Properties predicted by machine learning for materials that may not exist:

## cubic ScZrIrPt [F4̄3m, no. 216]
ML-r2SCAN results
interband ε2 (5 eV): 15.8

## Y4Mg3Sr [P2]
ML-r2SCAN results
interband ε2 (5 eV): 3.77

## Y2Sc2Cu2SbAu [R-3]
ML-r2SCAN results
interband ε2 (5 eV): 8.30

## LaAu3Sb [Cmcm]
ML-r2SCAN results
interband ε2 (5 eV): 7.19

## hexagonal Ti₄AlGeC₂ [P6̄m2, no. 187]
ML-r2SCAN results
interband ε2 (5 eV): 12.7

## cubic SrGe₁₃ [Fm3̄c, no. 226]
ML-r2SCAN results
interband ε2 (5 eV): 11.5

## cubic PaCo₂Zn [Fm3̄m, no. 225]
ML-r2SCAN results
interband ε2 (5 eV): 10.5

## trigonal La₂PdZn₇ [P3, no. 143]
ML-r2SCAN results
interband ε2 (5 eV): 6.80

## tetragonal FeRh₁₂Ir₃ [P4/mmm, no. 123]
ML-r2SCAN results
interband ε2 (5 eV): 4.78

## tetragonal HfPt₂ [I4/mmm, no. 139]
ML-r2SCAN results
interband ε2 (5 eV): 14.4

## tetragonal SrCuAuGe₂ [I4̄m2, no. 119]
ML-r2SCAN results
interband ε2 (5 eV): 6.86

## ScPdZn4 [F-43m]
ML-r2SCAN results
interband ε2 (5 eV): 8.8

## hexagonal SrRhSn [P6̄2m, no. 189]
ML-r2SCAN results
interband ε2 (5 eV): 5.10

## LaHf4Th3Mn4Rh4 [P4/mmm]
ML-r2SCAN results
interband ε2 (5 eV): 10.0

## orthorhombic Ca₂La₂Al₇Ga₇Rh₂ [Cmce, no. 64]
ML-r2SCAN results
interband ε2 (5 eV): 7.70

## La6AgS5 [C2/m]
ML-r2SCAN results
interband ε2 (5 eV): 4.72

## Sc3NiBi [Fmmm]
ML-r2SCAN results
interband ε2 (5 eV): 8.22

## CrRu2Ga [P1]
ML-r2SCAN results
interband ε2 (5 eV): 9.9

## trigonal Sc₃MoTe₂Se₂S₄ [P3m1, no. 156]
ML-r2SCAN+rVV10 results
interband ε2 (5 eV): 8.15

## cubic CeMgPd₄ [F4̄3m, no. 216]
ML-r2SCAN results
interband ε2 (5 eV): 6.70

## tetragonal Al₁₅Zn₅In₄Sb₈ [P4̄2m, no. 111]
ML-r2SCAN results
interband ε2 (5 eV): 4.80

## rhombohedral Ta₄InC₂ [R3̄m, no. 166]
ML-r2SCAN results
interband ε2 (5 eV): 11.0

## Rb2Sr2Ca5 [P4/nmm]
ML-r2SCAN+rVV10 results
interband ε2 (5 eV): 1.42

## rhombohedral Cs₂Mn₂Sb₃C₆S₃ [R3̄m, no. 166]
ML-r2SCAN results
interband ε2 (5 eV): 6.03